At the ML-r2SCAN+rVV10 level, the (201̄) surface of monoclinic Cs₂MgGeTe₄ (space group C2) (from the bulk band edges) shows an ionization potential of 4.45 eV.